These calculated values have been blurred a little, so none is exact.

For reference, the approximate HSE06 hybrid DFT pairing energy (positive means attraction) for (C$_{N}$–P$_{Si}$) (q = 0) from C$_{N}$ (q = -1) + P$_{Si}$ (q = +1) for C on N's site next to P on Si's site in Si2N2O (Cmc21) is about 1.69 eV.
For the energy to transfer the dopant from the Si$_{0.25}$Ge$_{0.75}$ interior to the interface of interstitial copper at the interface of germanium grown on (001)-oriented Si$_{0.25}$Ge$_{0.75}$ (areal density 0.79 × 10¹⁴ cm⁻²) (remark: another sort of site lies lower; the alloy is an ordered stand-in), approximate r2SCAN meta-GGA yields 0.06 eV.
The value we adopt for the approximate HSE06 hybrid DFT double acceptor level (-/2-) below E$_c$ of an Y$_{Al}$-C$_{O}$ pair in α-aluminum(III) oxide (#167) (remark: C_O–Y_Al(-2) has rearranged away from the named sites) is about 3.5 eV.
The barrier height for electrons going from the bottom layer to the top layer that approximate r2SCAN+rVV10 with HSE06 band edges assigns to the WSe$_2$/ZrSeS vdW heterojunction is 0.52 eV.
According to approximate r2SCAN+rVV10, the W$_{sep}$ for the RbAu(110)/rhombohedral InSe(0001) interface equals 0.0 J m⁻².
The entry for interstitial Fe (Fe$_{i}$) diffusion in bixbyite diindium trioxide (#206, 3+ charge state, unpaired electrons: 5) records the approximate HSE06 hybrid DFT ΔE$_m$ for 3D migration as about 1.32 eV.
As for the Si$_{0.75}$Ge$_{0.25}$/Si(001) heterointerface (remark: the alloy is an ordered stand-in), the barrier height for holes going from Si$_{0.75}$Ge$_{0.25}$ to Si with approximate HSE06 hybrid DFT comes out at 0.1 eV.
As for a F$_{O}$-Ca$_{Zr}$ pair in monoclinic zirconium(IV) oxide, the energy of the lowest-lying structure found with net charge -1 and pair distance 3.96 Å, referenced to the closest pair with approximate r2SCAN meta-GGA comes out at 0.4 eV.
For the interfacial segregation energy (Ge bulk reference) of the Si$_{0.5}$Ge$_{0.5}$/Ge(001) heterojunction with an interfacial Ge or Si atom replaced by Mg (areal density 0.78 × 10¹⁴ cm⁻²) (remark: the alloy is an ordered stand-in), approximate r2SCAN meta-GGA yields about 0.07 eV.
The transition level (2+/0) above E$_v$ for a Sn$_{Ga}$-O$_{N}$ pair in gallium mononitride, according to approximate HSE06 hybrid DFT, is 2.61 eV.
The approximate r2SCAN meta-GGA maximum saddle-point energy of jumps in which the solute moves for vacancy-mediated Cl diffusion on the O sublattice in α-quartz germanium(IV) oxide (#152, 1+ charge state) is about 4.01 eV.
Next is a V$_{Mg}$-N$_{O}$ pair in magnesium monoxide (remark: N_O–v_Mg can rearrange into a lower defect), where approximate HSE06 hybrid DFT puts the pairing energy (positive means attraction) for neutral defects at 2.4 eV.
What does approximate HSE06 hybrid DFT give for the pairing energy (positive means attraction) for neutral defects of a H$_{i}$-Li$_{Mg}$ pair in magnesium monoxide? about 6.13 eV.
The approximate r2SCAN meta-GGA value of the energy to transfer the dopant from the GaAs interior to the interface for Al$_{0.25}$Ga$_{0.75}$As on (001) GaAs with S substitution for As at the interface (areal density 0.78 × 10¹⁴ cm⁻²) is -0.1 eV.
Our approximate r2SCAN+rVV10 with HSE06 band edges estimate of the barrier height for electrons going from the bottom layer to the top layer for the MoTeS/WS$_2$ vdW heterojunction is -0.69 eV.
